Sn6Au5 (C2/m)
functional: ML-r2SCAN meta-GGA
plasma frequency: 5.2 eV

BaRhPdAs₂ (I4̄m2, tetragonal)
functional: ML-r2SCAN meta-GGA
plasma frequency: 4.2 eV

Sr₃Ni₂As₃ (Cmcm, orthorhombic)
functional: ML-r2SCAN meta-GGA
plasma frequency: 2.1 eV

Sc₂NiCu₆ (P6̄2m, hexagonal)
functional: ML-r2SCAN, from the Fermi surface
mean plasma frequency: 4.4 eV

Y₈PtGe₃Ga₄ (R3̄m, rhombohedral)
functional: ML-r2SCAN+rVV10
plasma frequency: 2.3 eV

HfScFeNi₇Ag (I4/mmm, tetragonal)
functional: ML-r2SCAN meta-GGA
plasma frequency: 3.2 eV

Ag₃CrBr₂Cl₆ (C2/m, monoclinic)
functional: ML-r2SCAN+U+rVV10
plasma frequency: 1.2 eV

Ca₂Si₃Te₂ (R3m, rhombohedral)
functional: ML-r2SCAN meta-GGA
plasma frequency: 1.8 eV